Estimates for ideal, clean interfaces

[ML-predicted r2SCAN+rVV10] P-6m2 LiPd(10-10) on P21/m Bi2In4S9(100) (remark: this method failed a lab check: work of separation): work of separation = 1.16 J/m²
[ML-predicted r2SCAN+rVV10] orthorhombic TaIrTe₄ (001)/tetragonal In (001) interface: work of separation = 0.44 J/m²
[ML-predicted r2SCAN+rVV10] Pd (001) on a rock salt-structured ZrN (001) substrate (remark: this method has passed no lab check, and failed one on pairs that react): work of separation = 3.55 J/m²
[ML-predicted r2SCAN+rVV10] TaN (101̄1) (P6̄2m)/orthorhombic ZnCl₂ (100) interface (remark: this method failed a lab check: work of separation): work of separation = 1.24 J/m²
[ML-predicted r2SCAN+rVV10] orthorhombic Ni₂Si (101)/cubic Al (110) interface: work of separation = 3.11 J/m²
[ML-predicted r2SCAN+rVV10] rhombohedral PtCoO₂ (011̄2)/cubic Co (100) interface: work of separation = 3.22 J/m²
[ML-predicted r2SCAN+rVV10] cubic Ti₂C (100)/cubic Na (100) interface: work of separation = 0.89 J/m²
[ML-predicted r2SCAN+rVV10] cubic ZrMo₂ (100)/tetragonal FePt (101) interface: work of separation = 3.81 J/m²
[ML-predicted r2SCAN+rVV10] Cmcm HfSi2(001) on P63/mmc Tb(0001): work of separation = 3.2 J/m²
[ML-predicted r2SCAN+rVV10] hexagonal BeO (0001)B/rhombohedral KLaTe₂ (0001) interface: work of separation = 0.43 J/m²
[ML-predicted r2SCAN+rVV10] cubic HoMg (110)/cubic K₂S (111) interface (remark: this method failed a lab check: work of separation): work of separation = 0.41 J/m²
[ML-predicted r2SCAN+rVV10] cubic CoGa (111)/monoclinic NbSe₃ (101̄) interface: work of separation = 1.57 J/m²
[ML-predicted r2SCAN+rVV10] I4/mmm TiAl3(101) on P42/n Nb3Si(100): work of separation = 3.75 J/m²
[ML-predicted r2SCAN+rVV10] monoclinic Cu₂SnS₃ (010)/hexagonal ZnO (112̄0) interface: work of separation = 0.73 J/m²
[ML-predicted r2SCAN+rVV10] orthorhombic YGe₃ (021)/cubic Ag (110) interface: work of separation = 1.75 J/m²
[ML-predicted r2SCAN+rVV10] TiN (001) on a CuAl2-structured Ta₂B (101) substrate (remark: this method has passed no lab check, and failed one on pairs that react): work of separation = 3.57 J/m²
[ML-predicted r2SCAN+rVV10] cubic Nb₃Sn (110)/cubic SrTiO₃ (110) interface (remark: this method failed a lab check: work of separation): work of separation = 2.35 J/m²
[ML-predicted r2SCAN+rVV10] cubic KHgF₃ (110)/orthorhombic CaSnO₃ (100) interface: work of separation = 1.77 J/m²
[ML-predicted r2SCAN+rVV10] orthorhombic K₂PtS₂ (001)/rhombohedral Sr₃P₂O₈ (0001) interface: work of separation = 0.57 J/m²
[ML-predicted r2SCAN+rVV10] W (100) (Im3̄m)/cubic SiGe (110) interface (remark: this method failed a lab check: work of separation): work of separation = 4.26 J/m²
[ML-predicted r2SCAN+rVV10] P-3m1 TiS2(0001) on P-3m1 CaI2(0001): work of separation = 0.22 J/m²
[ML-predicted r2SCAN+rVV10] cubic ScB₁₂ (110)/orthorhombic Pd₃S (110) interface: work of separation = 3.27 J/m²
[ML-predicted r2SCAN+rVV10] hexagonal Zr (101̄1)/rhombohedral Bi₄Se₃ (0001) interface: work of separation = 3.05 J/m²
[ML-predicted r2SCAN+rVV10] rhombohedral BaTiO₃ (112̄0)/tetragonal AgLaOS (001) interface: work of separation = 0.74 J/m²
[ML-predicted r2SCAN+rVV10] rhombohedral As (0001)/orthorhombic InVO₄ (010) interface (remark: this method failed a lab check: work of separation): work of separation = 0.47 J/m²
[ML-predicted r2SCAN+rVV10] Ce (111) on a V-terminated cubic perovskite-structured SrVO₃ (001) substrate (remark: this method has passed no lab check, and failed one on pairs that react): work of separation = 3.01 J/m²
[ML-predicted r2SCAN+rVV10] Rh (111) on a Mo-terminated A15-structured Mo₃Si (110) substrate (remark: this method has passed no lab check, and failed one on pairs that react): work of separation = 5.16 J/m²
[ML-predicted r2SCAN+rVV10] Pnma Co2Si(100) on Pm-3m CoAl(110): work of separation = 4.12 J/m²
[ML-predicted r2SCAN+rVV10] hexagonal LaCu₂ (0001)/hexagonal V₂AlC (0001) interface: work of separation = 3.72 J/m²
[ML-predicted r2SCAN+rVV10] cubic Cr₃Si (110)/cubic Sc₃InN (110) interface: work of separation = 3.9 J/m²
[ML-predicted r2SCAN+rVV10] cubic TbTe (100)/cubic AgCl (100) interface (remark: this method failed a lab check: work of separation): work of separation = 1.12 J/m²
[ML-predicted r2SCAN+rVV10] tetragonal WSi₂ (001)/cubic MgAu (110) interface: work of separation = 2.42 J/m²